Machine-learning estimates, not calculations

Fm-3m Pd(111) on I4/m Zr5Te4(110)
functional: ML-predicted r²SCAN+rVV10
interfacial work of separation: 2.53 J m-2

P6/mmm NbAu2(10-10) on P3121 Se(10-10)
functional: ML-predicted r²SCAN+rVV10
remark: this method failed a lab check: work of separation
interfacial work of separation: 3.08 J m-2

Co2FeAl(100) [Fm-3m] on top of TiTc(110) [Pm-3m]
functional: ML-predicted r²SCAN+rVV10
interfacial work of separation: 4.56 J m-2

SrTl(111) [Pm-3m] on top of Hf3Ge2(110) [P4/mbm]
functional: ML-predicted r²SCAN+rVV10
interfacial work of separation: 2.33 J m-2

ZrB12(111) [Fm-3m] on top of LaZn5(0001) [P6/mmm]
functional: ML-predicted r²SCAN+rVV10
interfacial work of separation: 4.28 J m-2

Pm-3m Ti3AlC(110) on P63/mmc Hf(10-11)
functional: ML-predicted r²SCAN+rVV10
interfacial work of separation: 4.47 J m-2

CaSe(100) [Fm-3m] on top of CsPbCl3(100) [Pm-3m]
functional: ML-predicted r²SCAN+rVV10
interfacial work of separation: 0.6 J m-2

Fe(110) [Im-3m] on top of Rh(100) [Fm-3m]
functional: ML-predicted r²SCAN+rVV10
interfacial work of separation: 5.21 J m-2

TbTe(100) [Fm-3m] on top of GaP(100) [F-43m]
functional: ML-predicted r²SCAN+rVV10
remark: this method failed a lab check: work of separation
interfacial work of separation: 1.11 J m-2

Nb3Te(100) [Pm-3n] on top of VTc(111) [Pm-3m]
functional: ML-predicted r²SCAN+rVV10
interfacial work of separation: 4.84 J m-2

V8N(110) [P4_2/mnm] on top of SiC(100) [F-43m]
functional: ML-predicted r²SCAN+rVV10
remark: this method failed a lab check: work of separation
interfacial work of separation: 6.33 J m-2

CuSe2(010) [Pnnm] on top of VTc(110) [Pm-3m]
functional: ML-predicted r²SCAN+rVV10
interfacial work of separation: 3.05 J m-2

R-3m RbPrSe2(10-11) on R-3c AlF3(11-20)
functional: ML-predicted r²SCAN+rVV10
interfacial work of separation: 0.66 J m-2

Hf(0001) [P6_3/mmc] on top of BiAlO3(11-20) [R3c]
functional: ML-predicted r²SCAN+rVV10
remark: this method failed a lab check: work of separation
interfacial work of separation: 4.34 J m-2

Pt2Ge3(100) [Pnma] on top of TaB2(0001) [P6/mmm]
functional: ML-predicted r²SCAN+rVV10
interfacial work of separation: 3.74 J m-2

Pnma ZrPtGe(001) on Fm-3m HfC(100)
functional: ML-predicted r²SCAN+rVV10
interfacial work of separation: 2.41 J m-2

FeRh(110) [Pm-3m] on top of Zr5Al3C(10-11) [P6_3/mcm]
functional: ML-predicted r²SCAN+rVV10
interfacial work of separation: 3.54 J m-2

Cs2PbCl6(111) [Fm-3m] on top of PbS(111) [Fm-3m]
functional: ML-predicted r²SCAN+rVV10
interfacial work of separation: 0.44 J m-2

ZrIr3(100) [Pm-3m] on top of GaSb(100) [F-43m]
functional: ML-predicted r²SCAN+rVV10
remark: this method failed a lab check: work of separation
interfacial work of separation: 3.3 J m-2

PtSb(10-10) [P6_3/mmc] on top of TaSe3(001) [P2_1/m]
functional: ML-predicted r²SCAN+rVV10
interfacial work of separation: 0.49 J m-2

PdTe(10-10) [P6_3/mmc] on top of Bi2O2Te(103) [I4/mmm]
functional: ML-predicted r²SCAN+rVV10
remark: this method failed a lab check: work of separation
interfacial work of separation: 0.41 J m-2

ScRh3(111) [Pm-3m] on top of TiSi2(010) [Fddd]
functional: ML-predicted r²SCAN+rVV10
interfacial work of separation: 4.28 J m-2

YGe3(010) [Cmcm] on top of SnS(100) [Pnma]
functional: ML-predicted r²SCAN+rVV10
remark: this method failed a lab check: work of separation
interfacial work of separation: 1.37 J m-2

Au(110) [Fm-3m] on top of BaTe(100) [Fm-3m]
functional: ML-predicted r²SCAN+rVV10
remark: this method failed a lab check: work of separation
interfacial work of separation: 1.06 J m-2

Ba4As2O(101) [I4/mmm] on top of SrCaSi(100) [Pnma]
functional: ML-predicted r²SCAN+rVV10
interfacial work of separation: 1.08 J m-2

Pt2Si(101) [I4/mmm] on top of CoGe(110) [C2/m]
functional: ML-predicted r²SCAN+rVV10
interfacial work of separation: 2.86 J m-2

Cu2CdGeTe4(110) [I-42m] on top of CsS(101) [Immm]
functional: ML-predicted r²SCAN+rVV10
interfacial work of separation: 0.57 J m-2

HfH2(101) [I4/mmm] on top of V6C5(0001) [P3_112]
functional: ML-predicted r²SCAN+rVV10
interfacial work of separation: 4.28 J m-2

Rh(111) [Fm-3m] on top of GdAlO3(110) [Pnma]
functional: ML-predicted r²SCAN+rVV10
remark: this method failed a lab check: work of separation
interfacial work of separation: 1.5 J m-2

R-3m NaHoS2(10-14) on R3m MoS2(0001)
functional: ML-predicted r²SCAN+rVV10
interfacial work of separation: 0.31 J m-2

P63/mmc Tc(0001) on C2/c V2Se9(110)
functional: ML-predicted r²SCAN+rVV10
remark: this method failed a lab check: work of separation
interfacial work of separation: 2.54 J m-2

BaZnOS(110) [Cmcm] on top of HfSe2(0001) [P-3m1]
functional: ML-predicted r²SCAN+rVV10
interfacial work of separation: 0.46 J m-2